Estimates, from a fitted model

Columns: ML-estimated band gap [eV]; ML-estimated volume per atom [Å³ per atom]; ML-estimated Young's modulus [gigapascals]; ML-estimated Debye temperature θ_D [kelvin]
Sr0.8Ba0.2Co2N2: 0.59, 14.7, 130, 359
P0.85Sb0.15S (#14): 2.44, 24, 20, 204
LiSmSrN2: 1.88, 16.2, 140, 382
PdRb2N2: 1.26, 23, 38, 196
Cu3NbS3.79Se0.21 (#215): 2.52, 20, 63, 290
Ag3VS3.55Se0.45: 1.27, 23, 29, 180
GeS0.3Se0.7: 1.30, 22, 49, 231
SrMg0.5Ni0.5P2O7: 5.00, 12.1, 110, 511
CaSb0.6Ta0.4NO2: 2.67, 13.8, 150, 406
RbTa3Te2S12: 1.60, 24, 39, 196
Ba1.96Sr0.04InSbSe5: 1.93, 30, 50, 192
Sr3N0.92O0.003S0.057Sb (#221): 1.15, 28, 90, 290
Ba0.2Eu0.8Te0.55Se0.35S0.1: 1.83, 34, 59, 190
Bi2Sr3TeO9: 2.56, 15.2, 120, 330
FeB0.05C0.95S3: 2.10, 18.2, 49, 289
AlAg3P2: 0.86, 17.7, 79, 237